Estimates for ideal, clean interfaces

Compound	Method	Remark	Work of separation [J/m²]
K₂O(110) on an AgCd₂GaS₄(100) substrate	surrogate r²SCAN+rVV10	-	1.08
Nb₅Si₃(100) on a Li(110) substrate	surrogate r²SCAN+rVV10	-	2.14
Mg(101̄1) on a Mo₂C(101) substrate	surrogate r²SCAN+rVV10	-	2.86
SrMg(110) on a V₃B₂(201) substrate	surrogate r²SCAN+rVV10	-	2.38
Pt3Sn(111) on MoN-ended MoN(11−20) (δ-MoN structure)	surrogate r²SCAN+rVV10	this method has passed no lab check, and failed one on pairs that react	2.9
ScPdSb(110) on a LiO(112̄0) substrate	surrogate r²SCAN+rVV10	-	3.25
R-3 BaSnF6(11-20) on P21/c PrCuS2(001)	surrogate r²SCAN+rVV10	-	0.59
PdHg(101) on a Fe₃Al(100) substrate	surrogate r²SCAN+rVV10	-	2.65